# Properties predicted by machine learning for possibly hypothetical materials (not first-principles results)

At the ML-r²SCAN+SOC level, triclinic C11H15N3O3 in P-1 shows a valence spin splitting of 0.0 meV.

According to ML-r²SCAN+rVV10, hexagonal strontium sodium phosphide (SrNa2P2) in P6_3/mmc (temperature: 300 K) has a four phonon percent of heat carrying phonons scattering of 8.

According to ML-r2SCAN meta-GGA, triclinic Sb6Fe5O15 in P1 has a Curie Weiss temperature of -243 K.

According to ML-r²SCAN+rVV10, C54 RuAl2(111) deposited on trigonal SnSe2(0001) has an interface dipole of -1.1 eV.